Ag1 O4 Tc1 in I4_1/a
functional: ML-DFT (r2SCAN)
bulk modulus: 53 GPa